At the ML-r²SCAN+rVV10 level, the corundum-type In2O3(0001)–Bi(0001) interface (remark: this method failed a lab check) shows a work of separation of 0.66 J/m².
According to ML-r²SCAN+rVV10, Cu(001) on Re-ended ReB2(0001) (rhenium diboride structure) (remark: this method failed a lab check) has a work of separation of 4.07 J/m².
According to ML-r²SCAN+rVV10, the YF3(010)–Zn(0001) interface (remark: this method failed a lab check) has a work of separation of 0.29 J/m².
According to ML-r²SCAN+rVV10, the corundum-type Ga2O3(0001)–NiAl(110) interface (remark: this method failed a lab check) has a work of separation of 1.47 J/m².
At the ML-r²SCAN+rVV10 level, the La2O3(0001)–Mg(0001) interface (remark: this method failed a lab check) shows a work of separation of 0.72 J/m².
According to ML-r²SCAN+rVV10, the ReB2(11−20)–Ba(110) interface (remark: this method failed a lab check) has a work of separation of 2.54 J/m².
At the ML-r²SCAN+rVV10 level, the KCl(110)–Os(0001) interface (remark: this method failed a lab check) shows a work of separation of 0.51 J/m².
According to ML-r²SCAN+rVV10, the WSi-terminated W5Si3(110)–Fe(110) interface (remark: this method failed a lab check) has a work of separation of 4.70 J/m².
At the ML-r²SCAN+rVV10 level, the α-cristobalite-type SiO2(001)–K(110) interface (remark: this method failed a lab check) shows a work of separation of 1.56 J/m².
According to ML-r²SCAN+rVV10, RuAl(110) on SrO-ended SrTiO3(001) (cubic perovskite structure) (remark: this method failed a lab check) has a work of separation of 0.95 J/m².
At the ML-r²SCAN+rVV10 level, Pb(111) on C-ended MoC(0001) (tungsten carbide structure) (remark: this method failed a lab check) shows a work of separation of 2.30 J/m².
According to ML-r²SCAN+rVV10, the YTaO4(−111)–Ir(111) interface (remark: this method failed a lab check) has a work of separation of 1.18 J/m².
At the ML-r²SCAN+rVV10 level, the KTaO3(110)–Os(0001) interface (remark: this method failed a lab check) shows a work of separation of 1.17 J/m².
At the ML-r²SCAN+rVV10 level, Ir(111) on B-ended NbB2(0001) (aluminium diboride structure) (remark: this method failed a lab check) shows a work of separation of 4.31 J/m².
At the ML-r²SCAN+rVV10 level, Ag(001) on Ga2O3(11−20) (corundum structure) (remark: this method failed a lab check) shows a work of separation of 0.93 J/m².
At the ML-r²SCAN+rVV10 level, the OsB2(110)–Ir(001) interface (remark: this method failed a lab check) shows a work of separation of 5.06 J/m².
At the ML-r²SCAN+rVV10 level, the YSi(010)–Cu(111) interface (remark: this method failed a lab check) shows a work of separation of 2.36 J/m².
At the ML-r²SCAN+rVV10 level, the ZrO2-terminated BaZrO3(001)–Mo(110) interface (remark: this method failed a lab check) shows a work of separation of 1.62 J/m².
According to ML-r²SCAN+rVV10, the corundum-type Al2O3(0001)–CuAu(101) interface (remark: this method failed a lab check) has a work of separation of 1.07 J/m².
At the ML-r²SCAN+rVV10 level, the MoB2(10−14)–V(110) interface (remark: this method failed a lab check) shows a work of separation of 5.12 J/m².
At the ML-r²SCAN+rVV10 level, Co(0001) on NiGe(011) (MnP structure) (remark: this method failed a lab check) shows a work of separation of 2.88 J/m².
According to ML-r²SCAN+rVV10, the MgF2(110)–Sn(100) interface (remark: this method failed a lab check) has a work of separation of 0.37 J/m².
According to ML-r²SCAN+rVV10, the anatase-type TiO2(101)–Os(0001) interface (remark: this method failed a lab check) has a work of separation of 1.16 J/m².
According to ML-r²SCAN+rVV10, the Li2O(111)–Mo(110) interface (remark: this method failed a lab check) has a work of separation of 0.65 J/m².
According to ML-r²SCAN+rVV10, the Ni2Si(100)–Mo(110) interface (remark: this method failed a lab check) has a work of separation of 4.44 J/m².
According to ML-r²SCAN+rVV10, the Sc2Si2O7(110)–In(101) interface (remark: this method failed a lab check) has a work of separation of 0.40 J/m².
At the ML-r²SCAN+rVV10 level, the Ta2C(01−11)–Ni(001) interface (remark: this method failed a lab check) shows a work of separation of 4.52 J/m².
At the ML-r²SCAN+rVV10 level, the Co-terminated CoSi(111)–Sr(111) interface (remark: this method failed a lab check) shows a work of separation of 2.35 J/m².
According to ML-r²SCAN+rVV10, Pt3Sn(111) on MgF2(100) (rutile structure) (remark: this method failed a lab check) has a work of separation of 0.31 J/m².
At the ML-r²SCAN+rVV10 level, the SnO2(101)–CuZn(110) interface (remark: this method failed a lab check) shows a work of separation of 1.71 J/m².
At the ML-r²SCAN+rVV10 level, the GaPO4(01−12)–W(110) interface (remark: this method failed a lab check) shows a work of separation of 1.83 J/m².
At the ML-r²SCAN+rVV10 level, the Pd2Si(11−21)–Ni(111) interface (remark: this method failed a lab check) shows a work of separation of 3.62 J/m².